# Approximate values from a learned model for possibly hypothetical materials (not calculations)

cubic ScB12(111)/tetragonal TiAl(001) interface, fit 2; ML-r²SCAN+rVV10; contact potential difference Φ(ScB12) − Φ(TiAl) 1.4 eV
tetragonal Y2MnO3 (space group #139); ML-r2SCAN; ħω of the lowest plasmon 3 eV